Rough figures, taken from calculations and perturbed at random

Within approximate HSE06, a Si-on-As substitution next to a Si-on-As substitution in c-boron monoarsenide is found to have a binding energy of the complex (energy cost of separating the pair) for Si$_{\mathrm{As}}$′ + Si$_{\mathrm{As}}$′ + h⁺ → (Si$_{\mathrm{As}}$–Si$_{\mathrm{As}}$)′ of 0.02 eV.

Interstitial vanadium diffusion in aluminium oxide in #12 (θ-phase, q = +3, unpaired electrons: 2) was studied in approximate r²SCAN, where its migration energy along [0 1 0] equals 0.4 eV.